Estimated by a model fitted to DFT

| Crystal | System | Theory | Remark | Result |
|---|---|---|---|---|
| wurtzite AlN | complex of Zn substituting for Al and a single Sr atom replacing Al at nearest-neighbour separation | ML-HSE06 | shallow levels aren't counted | +1/0 level, VBM-referenced 0.63 eV |
| Hf0.5Zr0.5O2 in hafnia's polar orthorhombic form, with Hf and Zr in alternate (001) planes | interstitial N atom [-1] | estimated r2SCAN | - | activation energy for migration 0.89 eV |